Estimates for ideal, clean interfaces

CuS (0001) [P6_3/mmc] grown on Cu2GeTe3 (101) [Imm2] | surrogate r2SCAN+rVV10 | work of separation 1.07 J/m2
P-3m1 SrMg2As2(0001) on Fm-3m SrCl2(111) | surrogate r2SCAN+rVV10 | work of separation 0.28 J/m2
HfSiO4 (110) [I4_1/amd] grown on CuCrO2 (1-102) [R-3m] | surrogate r2SCAN+rVV10 | work of separation 1.16 J/m2
Rh (111) [Fm-3m] grown on BaBr2 (100) [Pnma] | surrogate r2SCAN+rVV10 (remark: this method failed a lab check: work of separation) | work of separation 0.85 J/m2
Ti5Si4 (100) [P4_12_12] grown on Rh2P (111) [Fm-3m] | surrogate r2SCAN+rVV10 | work of separation 3.82 J/m2
C (0001) [P6_3/mmc] grown on ScAuSn (110) [F-43m] | surrogate r2SCAN+rVV10 (remark: this method failed a lab check: work of separation) | work of separation 0.46 J/m2
P4132 Nb3Al2C(110) on Pa-3 MgTe2(110) | surrogate r2SCAN+rVV10 (remark: this method failed a lab check: work of separation) | work of separation 2.56 J/m2
W (111) [Pm-3n] grown on PrMg2 (111) [Fd-3m] | surrogate r2SCAN+rVV10 | work of separation 3.52 J/m2
I4/mcm Ta2Si(211) on Pm-3m MgPd(110) | surrogate r2SCAN+rVV10 | work of separation 3.07 J/m2
Fd-3m SrPd2(111) on Pm-3m ScAl3(100) | surrogate r2SCAN+rVV10 | work of separation 2.32 J/m2
Rh (001)–Ta-terminated TaN (0001) (tungsten carbide type) interface | surrogate r2SCAN+rVV10 (remark: this method has passed no lab check, and failed one on pairs that react) | work of separation 7.01 J/m2
P63/mmc Ho(0001) on P63/mmc Tm(10-11) | surrogate r2SCAN+rVV10 | work of separation 2.36 J/m2
NiPS3 (001) [C2/m] grown on Ba3V2O8 (0001) [R-3m] | surrogate r2SCAN+rVV10 | work of separation 0.39 J/m2
I4/mmm TiGa3(101) on Fm-3m Cu(110) | surrogate r2SCAN+rVV10 | work of separation 3.25 J/m2
RuAl (110) [Pm-3m] grown on CaCN2 (01-12) [R-3m] | surrogate r2SCAN+rVV10 (remark: this method failed a lab check: work of separation) | work of separation 0.92 J/m2
Re (10-10) [P6_3/mmc] grown on Mo2GaC (0001) [P6_3/mmc] | surrogate r2SCAN+rVV10 | work of separation 5.92 J/m2
Ir (111)–W-terminated CuAl2-type W2B (001) interface | surrogate r2SCAN+rVV10 (remark: this method has passed no lab check, and failed one on pairs that react) | work of separation 6.28 J/m2
LaS (100) [Fm-3m] grown on InGaO3 (11-20) [P6_3/mmc] | surrogate r2SCAN+rVV10 (remark: this method failed a lab check: work of separation) | work of separation 2.54 J/m2
Sr(111) on K-ended KMgF3(001) (cubic perovskite structure) | surrogate r2SCAN+rVV10 (remark: this method failed a lab check: a work of adhesion's change between two substrates) | work of separation 0.27 J/m2
Fm-3m YP(100) on P63/mmc YSF(0001) | surrogate r2SCAN+rVV10 (remark: this method failed a lab check: work of separation) | work of separation 1.05 J/m2
Fm-3m RbBr(100) on Pnma BaCl2(100) | surrogate r2SCAN+rVV10 | work of separation 0.32 J/m2
PdSi (101) [Pnma] grown on CdS (10-10) [P6_3mc] | surrogate r2SCAN+rVV10 (remark: this method failed a lab check: work of separation) | work of separation 1.1 J/m2
AlP (110) [F-43m] grown on Ca3SiO (100) [Pnma] | surrogate r2SCAN+rVV10 | work of separation 1.17 J/m2
TiSi2 (001) [Fddd] grown on Ta2GaC (0001) [P6_3/mmc] | surrogate r2SCAN+rVV10 | work of separation 4.73 J/m2